Machine-learning estimates, not calculations

Task: estimate the ML-predicted r2SCAN+rVV10 result for F-43m NiMnSb(100) on P6/mmm SrAg5(0001).
Answer: work of separation W_sep 2.28 J m⁻²

Task: estimate the ML-predicted r2SCAN+rVV10 result for K(110)/KBr(001) (rock salt structure) (remark: this method failed a lab check: a work of adhesion's change between two substrates).
Answer: work of separation W_sep 0.19 J m⁻²

Q: What does ML-predicted r2SCAN+rVV10 give for Pm-3m Cu₃Au(111)/Pm-3m YMg(100)?
A: The work of separation W_sep is 2.82 J m⁻².

Task: estimate the ML-predicted r2SCAN+rVV10 result for P6₂22 NbSi₂(10-10)/P4/nmm LaCuOSe(102) (remark: this method failed a lab check: work of separation).
Answer: work of separation W_sep 1.7 J m⁻²

Q: What does ML-predicted r2SCAN+rVV10 give for Fm-3m KBr(100)/P4₂/nmc HgI₂(001)?
A: The work of separation W_sep is 0.21 J m⁻².

Task: estimate the ML-predicted r2SCAN+rVV10 result for Imma BaAg₂(112)/R32 Ni₃S₂(10-11).
Answer: work of separation W_sep 1.47 J m⁻²

Task: estimate the ML-predicted r2SCAN+rVV10 result for I4/mmm Th₂N₂Te(103)/F-43m ZnTe(110).
Answer: work of separation W_sep 0.67 J m⁻²

Q: What does ML-predicted r2SCAN+rVV10 give for Fd-3m ZrMo2(100) on Pnma Ba3GeO(010) (remark: this method failed a lab check: work of separation)?
A: The work of separation W_sep is 1.82 J m⁻².